Machine-learning estimates, not calculations

compound, theory, remark, ideal work of separation [J/m²]
Pm-3m NdZn(110) on Fd-3m Ca2Ta2O7(110), surrogate r2SCAN+rVV10, this method failed a lab check: work of separation, 1.22
Ta₃B₂(111) grown on BaTe₃(100), surrogate r2SCAN+rVV10, this method failed a lab check: work of separation, 2.57